However they are worded, all statements below give machine-learned estimates of the named method's results, not calculations or measurements. Some random noise has been added.

Modelling an interstitial Ag atom bound to the vacancy-dopant cluster Ga4V in diamond-cubic Ge (Fd-3m) (remark: all defects neutral) with estimated HSE06 hybrid DFT, one finds that the stepwise interstitial binding energy is about 3.36 eV.
The estimated HSE06 hybrid DFT neutral-interstitial binding energy for a vacancy with four S on neighbouring lattice sites in diamond cubic Si with the Cl_i defect attached is 2.3 eV.
Density functional theory with estimated r2SCAN meta-GGA puts the bulk-to-interface segregation energy for the Hf interstitial at the interface between Re and SiGe(110) (remark: an idealized interface) at -2.66 eV.
Entry for As on the F site paired with an interstitial H atom in CaF2 (Fm-3m, cubic): estimated HSE06 hybrid DFT binding energy (positive if they attract) (between neutral defects) = about 5.3 eV.
Estimated r2SCAN meta-GGA work of separation for the Tl(0001)/Ti-terminated Ti<sub>2</sub>AlN(0001) junction incorporating Mg at 1.33 monolayer coverage (remark: not checked against measurements): 1.29 J m⁻².
Note that the estimated HSE06 hybrid DFT binding energy of the complex for neutral pair from neutral constituents (energy released on pairing) for a pair made of a platinum interstitial and a sulfur interstitial in wurtzite GaN is about 3.2 eV.
Based on estimated HSE06 hybrid DFT, the binding energy of the complex (neutral defects, positive means attraction) for Be at the Si position complexed with Re at the Si position in zinc-blende Si₀.₅Ge₀.₅ (F4̄3m, an ordered alloy) is estimated at about 0.5 eV.
If you need the segregation energy (final minus initial energy as the dopant leaves the semiconductor interior for the best interface site) for a substitutional Be atom where Au<sub>2</sub>Ga (relaxed from COD 1510410) meets Si(001) (remark: an idealized interface), estimated r2SCAN meta-GGA gives -1.53 eV.
Based on estimated r2SCAN meta-GGA, the segregation energy (negative when the best interface site is more stable than a site inside the semiconductor) for an interstitial Cr atom sitting between the CaGe<sub>2</sub> film and the Si(111) surface (remark: an idealized interface) is estimated at -0.6 eV.
Applied to TiN(001) on C49-structured TiSi<sub>2</sub>(001) with 1.3e15 atoms/cm² of O where the two meet (remark: this method has passed no lab check, and failed one on pairs that react), estimated r2SCAN+rVV10 gives the work of separation (relaxed separated slabs minus the joined interface, per unit area, with the impurity on its preferred side) as about 1.6 J m⁻².
For a complex of germanium-site yttrium and a germanium monovacancy in tetragonal germanium(IV) oxide, estimated HSE06 hybrid DFT gives the binding energy (positive if they attract) (between neutral defects) as about 0.7 eV.
Within estimated r2SCAN meta-GGA, the separation energy per unit area (after relaxation, impurity kept on the side that minimizes the energy) for an overlayer of CuAu(101) on Cu<sub>2</sub>O(111) with a sheet density of 1.1e15 F atoms per cm² at the buried interface (remark: not checked against measurements) comes to about 0.8 J m⁻².
Note on a nearest-neighbor Cd_Al–Cl_i pair in theta-aluminum oxide: pairing energy (neutral pair from neutral constituents, > 0 is attractive) with estimated HSE06 hybrid DFT is about 2.2 eV.
Method: estimated HSE06 hybrid DFT; property: pairing energy (positive if bound) for neutral pair from neutral constituents; structure: a vacancy of Ga next to Co on In's site in CuAu-I ordered InGaAs2 (P-4m2, an ordered alloy); value: about 0.5 eV.
When the Zn_Si substitutional defect at the interface that Si(111) forms with Ti<sub>2</sub>Ga<sub>3</sub> (remark: an idealized interface) is treated with estimated r2SCAN meta-GGA, the interfacial segregation energy (energy at the preferred interface site, taking the semiconductor interior as zero) is -1.80 eV.
